# ML estimates for known or invented materials

With ML-r2SCAN+rVV10, we obtain for the (110) surface plane of cubic PdGeSb in P213 a surface energy of 0.94 J m⁻². With ML-r2SCAN with HSE06 band edges, we obtain for Ir_Cu in tetragonal RbCu2PSe4 in I-42m (remark: further charges may be stable) a (+1/0) charge transition level above the VBM of 0.52 eV. Calculations on a-HfO2-Lu2O3 (32.5 mol% Lu2O3, balance HfO2) with ML-r2SCAN with HSE06's shift (remark: a learned potential made the glass; this method failed a lab check) yield an estimated Eg (Tauc) of 5.45 eV. With ML-r2SCAN, we obtain for rhodium ditelluride on a cadmium selenide (0001) substrate an interfacial energy of 0.57 J m⁻². With ML-r2SCAN, we obtain for orthorhombic Li2MgGe5O in Amm2 a plasma frequency of 2.78 eV. Calculations on a neutral Ti vacancy in Zr3TiC2 in R3m (Ti-rich) with ML-r2SCAN yield an E_form of 4.03 eV. Calculations on triclinic C28H28Y4O2S2 in P-1 with ML-HSE06 yield an estimated band gap Eg of 3.68 eV. With an ML model of a learned potential, we obtain for a-S64Te24Ge12 a density of 3.33 g/cc. Calculations on amorphous Hf68Ni32 oxynitride with 27% N with ML-r2SCAN+rVV10 (remark: a learned potential made the glass) yield a modulus of elasticity in tension of 147 GPa. Calculations on bilayer Zr2SiTe4 with ML-r2SCAN+rVV10 (remark: this method failed a lab check) yield a work of adhesion (Wad) of 0.346 J m⁻². With ML-r2SCAN, we obtain for monoclinic CaGeY10 in Pc a plasma frequency of 1.09 eV. Calculations on a-Se77Si10Ga7Ge6 with ML-r2SCAN+D3 (remark: a learned potential made the glass) yield a formation energy per atom of -0.22 eV per atom. Calculations on P63/m LaBr3(11-20) on Fm-3m BaSe(100) with ML-r2SCAN+rVV10 (remark: this method failed a lab check) yield an ideal work of separation (W_sep) of 0.21 J m⁻². With ML-r2SCAN with hybrid band edges, we obtain for ZnO1.29Hf0.14/gallium arsenide (remark: a learned potential made the glass; this method failed a lab check) a conduction band offset (CBO, Zn1O1.29Hf0.14 minus GaAs) of -0.17 eV. Calculations on a neutral C vacancy in DyAl3C3 in P63/mmc (C-rich) with ML-r2SCAN yield an E_form of 1.62 eV. With ML-DD-r2SCANH with spin-orbit coupling, we obtain for monoclinic TbWO4Br in C2 (remark: 4f levels left out) an estimated band gap Eg of 4.80 eV. With ML-r2SCAN, we obtain for the (10-1) surface plane of monoclinic Cu15P4Pt18W in C2/m a workfunction of 5.00 eV. Calculations on the (310) surface plane of cubic La3Y3Au2C2 in Pm-3m with ML-r2SCAN+rVV10 yield a surface energy of 1.11 J m⁻². With ML-r2SCAN+rVV10, we obtain for rhombohedral FrLaS2 in R-3m (remark: without LO-TO splitting) a highest-frequency Γ mode without LO–TO splitting of 253 cm-1. With ML-r2SCAN+rVV10, we obtain for As and La on each other's sites in La2AsP in I-42d (charge: 0) a close anti-site pair energy of 6.43 eV. With ML-r2SCAN, we obtain for hexagonal Y2ScBS2 in P-6m2 a shear modulus of elasticity of 66 GPa. Calculations on hexagonal Ti6BSe2 in P-62m with ML-PBEsol yield an electrical resistivity at 300 K of 68 μΩ-cm. Calculations on cubic ordered Cu3Ge2Te0.5S4.5 in P213 with ML-r2SCANh (remark: without LO-TO splitting) yield a highest-frequency Γ mode without LO–TO splitting of 402 cm-1. Calculations on Li_i diffusion in orthorhombic KLiCdBr4 in Imma (ion charge: 1, path: the easiest) with ML-r2SCAN+rVV10 on a learned potential's paths yield an activation energy for migration of 0.13 eV.